CaPdGe2 (I4mm) | ML-r2SCAN meta-GGA | elastic shear modulus: 27 GPa
C30H44Sb4 (P-1, no. 2) | ML-r²SCAN+rVV10 | mh*: 4 m_0
USnF6 (P2/c, no. 13) | ML-r²SCAN+rVV10 | effective mass of electrons: 23 m_0
Ca2GaO3I (P4/nmm, no. 129) | ML-r²SCAN+rVV10 | mh*: 1.0 m_0